Machine-learning estimates, not calculations

According to ML-predicted HSE06, the first-neighbour pair formed by an extra N atom between lattice sites and Si substituting for Al in zinc-blende AlAs (F-43m) has a binding energy evaluated at the valence band's top of -0.13 eV.

At the ML-predicted HSE06 level, Fe on Si's site next to Ge on Si's site in zinc-blende SiC shows a binding energy (Fermi level at the valence band's top) of -0.04 eV.

At the ML-HSE06 level, the Ga_Cd substitutional defect immediately neighbouring the Li_Cd substitutional defect in zinc-blende CdTe shows a complex binding energy, Ga_Cd(+1) + Li_Cd(-1) → Ga_Cd–Li_Cd(0) of 0.32 eV.

According to ML-estimated HSE06, C occupying one As site adjacent to a single In atom replacing Ga in zinc-blende GaAs has a binding energy of the pair in charge state -1 of 0.07 eV.

At the estimated HSE06 level, the Cl_N substitutional defect with a single O atom replacing N as its nearest neighbour in wurtzite AlN (P63mc) shows a binding energy (positive if they attract) (Fermi level at mid-gap) of -0.94 eV.

At the ML-estimated HSE06 level, the first-neighbour pair formed by the Sr_Sn substitutional defect and an interstitial H atom in alpha-SnO (P4/nmm) shows a pair binding energy for a Fermi level at mid-gap of 0.21 eV.

At the ML-HSE06 level, the Ga_Si-H_i complex in α-quartz SiO2 shows a binding energy, neutral complex from neutral partners of 6 eV.

At the ML-predicted HSE06 level, the nearest-neighbour configuration of one Cl atom in an interstitial position and an interstitial C atom in diamond cubic Si (Fd-3m) shows an association energy for C_i(-1) + Cl_i(+1) → C_i–Cl_i(0) of 2.15 eV.

According to estimated HSE06, an Al atom occupying a Ga site next to a Re atom occupying a Ga site in wurtzite GaN (P63mc) has a binding energy for Al_Ga(0) + Re_Ga(+2) → Al_Ga–Re_Ga(+2) of -0.04 eV.

According to estimated HSE06, the Al_B-Fe_B complex in bulk hexagonal BN has a binding energy for all-neutral constituents of 0.22 eV.

According to surrogate HSE06, substitutional B on the Al site paired with a single Ca atom replacing Al at nearest-neighbour distance in sapphire (Al2O3) has a binding energy when E_F lies at the valence band's top of 0.25 eV.

At the ML-estimated HSE06 level, the Al_C-Cu_i pair in diamond shows an energy released by the reaction Al_C(-1) + Cu_i(-1) → Al_C–Cu_i(-2) of -0.1 eV.

According to ML-estimated HSE06, W substituting for Zr immediately neighbouring a single B atom replacing Zr in m-ZrO2 has a binding energy of the pair in charge state -1 of 0.27 eV.

According to ML-estimated HSE06, the 1NN complex of a single La atom replacing Zn with Cu on the Zn sublattice in wurtzite ZnO has a neutral binding energy of 0.46 eV.

At the ML-predicted HSE06 level, interstitial copper beside hafnium at a gallium site in monoclinic Ga2O3 shows a complex binding energy for total charge 0 of 0.86 eV.

According to ML-predicted HSE06, P occupying one Se site with Sb at a site normally held by W as its nearest neighbour in 2H-WSe2 has a binding energy (positive if they attract) (P_Se(0) + Sb_W(-1) → P_Se–Sb_W(-1)) of 0.06 eV.

According to ML-estimated HSE06, C at an interstitial site and Ag at a site normally held by Hf side by side in HfO2 (Pca21) has a binding energy associated with Ag_Hf(-3) + C_i(-2) → Ag_Hf–C_i(-5) of -0.34 eV.

According to ML-HSE06, aluminum at a silicon site next to zirconium in place of one silicon atom in beta-Si3N4 (P63/m) has a binding energy of the -3 complex of -0.94 eV.

According to surrogate HSE06, a nearest-neighbor pair of a H_i interstitial and a Zn atom occupying a Ti site in rutile TiO2 has a pair binding energy (Zn_Ti(-2) + H_i(+1) → Zn_Ti–H_i(-1)) of 0.28 eV.

At the surrogate HSE06 level, La on Mg's site next to Li on Mg's site in rock-salt MgO shows a stabilization energy of the pair in La_Mg(+1) + Li_Mg(-1) → La_Mg–Li_Mg(0) of 0.59 eV.

According to estimated HSE06, the Ta-on-Hf substitution in the first coordination shell of the Cr interstitial in Hf0.5Zr0.5O2 in hafnia's polar orthorhombic form, with Hf and Zr in alternate (001) planes has a binding energy associated with Ta_Hf(-1) + Cr_i(-1) → Ta_Hf–Cr_i(-2) of 0.84 eV.

According to ML-predicted HSE06, a complex of the C_Cu substitutional defect and P at a site normally held by O at nearest-neighbour separation in cuprite Cu2O has a binding energy for C_Cu(+1) + P_O(+1) → C_Cu–P_O(+2) of 1.61 eV.

According to ML-estimated HSE06, a nearest-neighbor pair of a Mg_In substitution and Ga in place of one P atom in zinc-blende InP (F-43m) has a fixed-charge binding energy for Ga_P(0) + Mg_In(-1) → Ga_P–Mg_In(-1) of 0.24 eV.

At the ML-estimated HSE06 level, C in place of one S atom next to a Ta atom occupying a Zn site in zinc-blende ZnS shows a pair binding energy for a Fermi level at mid-gap of 1.53 eV.

According to ML-HSE06, a nearest-neighbor pair of Y replacing a Mo atom and Si on the S site in bulk 2H-MoS2 has an energy lowering upon pairing, Si_S(0) + Y_Mo(-2) → Si_S–Y_Mo(-2) of 0.24 eV.

According to estimated HSE06, Ca in place of one Sc atom next to a Li_i interstitial in cubic Sc2O3 (Ia-3) has a binding energy for E_F pinned at mid-gap of 0.36 eV.

At the surrogate HSE06 level, N on the Ge sublattice with a single Te atom replacing Ge as its nearest neighbour in germanium shows a binding energy (positive if they attract) (N_Ge(-1) + Te_Ge(+2) → N_Ge–Te_Ge(+1)) of 1.77 eV.

At the ML-HSE06 level, a nearest-neighbor pair of a phosphorus atom occupying an oxygen site and substitutional beryllium on the indium sublattice in bixbyite In2O3 shows a binding energy (positive if they attract) (Fermi level at the conduction band's bottom) of 0.65 eV.

At the surrogate HSE06 level, the nearest-neighbour pair of N occupying one Te site and a single Li atom replacing Zn in zinc-blende ZnTe shows a binding energy (positive if they attract) (between neutral defects) of 0.05 eV.

According to estimated HSE06, La on Si's site next to Mg on Si's site in orthorhombic Si2N2O has a charge-conserving binding energy for La_Si(-1) + Mg_Si(-1) → La_Si–Mg_Si(-2) of 0.28 eV.

According to ML-estimated HSE06, Ag on Si's site next to B on Ge's site in zinc-blende SiGe (an ordered alloy) has a binding energy at E_F = the conduction band's bottom of -0.35 eV.

At the surrogate HSE06 level, the 1NN complex of the Ta_Si substitutional defect with Ga on the Si sublattice in hafnon, HfSiO4 shows a Fermi-level-dependent binding energy at mid-gap of 0.38 eV.